# Learned estimates of DFT results for possibly hypothetical materials (not simulated directly)

Sc2S3 (space group C2/c), (110) surface; ML-RPBE; carbon adsorption energy calculated with the RPBE functional: 4.31 eV
P-3m1 Mg3Sb2(01-11) on Fd-3m Sn(110); ML-r2SCAN+rVV10 with HSE06 band edges; ΔEv (Mg3Sb2 relative to Sn): -0.27 eV
tetragonal TaCoIrZn (space group I-4m2); ML-r2SCAN meta-GGA; bulk modulus K: 233 GPa
orthorhombic K2I3 (space group Imma); ML-r2SCAN meta-GGA; hole effective mass: 2.03 mₑ
H-terminated diamond(111) with a RhGa overlayer; ML-r2SCAN with HSE06 band edges (remark: this method failed a lab check); n-type Schottky barrier height: 4.76 eV
Si2OS3 (space group P-4n2); ML-r2SCAN, quasi-harmonic to first order; average linear CTE at 300 K (r2SCAN): 10.1 ppm/°C
junction between InxGa1−xAs (x = 0.125) and GaAs0.5P0.25Sb0.25, (001) orientation, at the in-plane lattice constant of GaAs; ML-HSE06+SOC (remark: this method failed a lab check); ΔEv (In0.125Ga0.875As relative to GaAs0.5P0.25Sb0.25): -0.21 eV
CsEuInS3 (space group R3m); ML-r2SCAN+rVV10; E_f: -1.56 eV/atom
CaIrIn4 (space group Pmma), (011) surface; ML-r2SCAN meta-GGA; surface energy per unit area: 0.91 J m⁻²
In0.0625Al0.9375N/ZnO on Al0.0625Ga0.9375N(0001); ML-HSE06+SOC (remark: this method failed a lab check); ΔEc (ZnO relative to In0.0625Al0.9375N): -1.37 eV
SiGe(001) with a LaIr5 overlayer; ML-r2SCAN meta-GGA; interfacial energy: -1.32 J m⁻²
Er2RhIr (space group P4/mmm), (210) surface; ML-r2SCAN meta-GGA; surface energy per unit area: 1.75 J m⁻²
monoclinic PrLaW2N6 (space group P2_1/m); ML-r2SCANh; ε(0): 20.1
LiGaHf2O6 (space group C2/c), (110) surface; ML-r2SCAN meta-GGA; surface energy per unit area: 0.96 J m⁻²
Hf2BeNb4Al8V3Cr6 (space group R3), (01-12) surface; ML-r2SCAN meta-GGA; surface energy per unit area: 2.17 J m⁻²
LaDy2InCCl6 (space group Aea2); ML-r2SCAN+rVV10; hole effective mass: 1.43 mₑ
Pt(001) deposited on fluorite-type CaF2(111); ML-r2SCAN+rVV10 (remark: this method failed a lab check); W_sep: 0.51 J m⁻²
orthorhombic Pd2B(010)/cubic ZnTe(110) Schottky contact, fit 2; ML-r2SCAN+rVV10 with HSE06 band edges (remark: this method failed a lab check); n-type Schottky barrier height: 1.33 eV
monoclinic ZnH2C4O4 (space group C2/c), manganese substituting for zinc (Mn(Zn)); an ML model of the study of a defect (r2SCAN, against HSE06's band edges) (remark: further charges may be stable); defect formation energy E_f (EF at midgap, most favorable chemical potentials): 0.56 eV
orthorhombic Cr2Ni5Ir (space group Pbam), Ir–Cr antisite pair, charge: 0; ML-r2SCAN meta-GGA; formation energy of a close antisite pair: 0.28 eV
tetragonal NaBH4 (space group P4_2/nmc), (213) surface; ML-r2SCAN+rVV10; ionization potential: 7.38 eV
monoclinic Ti8Se3(20-1) on a face-centered cubic Rh(111) substrate; ML-r2SCAN+rVV10 (remark: this method failed a lab check); W_sep: 4.85 J m⁻²
orthorhombic K2SiN2 (space group Ibam), nitrogen-on-potassium antisite (N(K)); ML-r2SCAN with HSE06 band edges (remark: further charges may be stable); acceptor ionization energy (0/-): 1.79 eV
La7Nb24TiO72 (space group P1); ML-HSE06 hybrid DFT; predicted band-gap energy: 2.11 eV